1. orthorhombic Zn₃Fe₃Cu₂ (Pmm2): ML-r²SCAN bulk modulus 136 GPa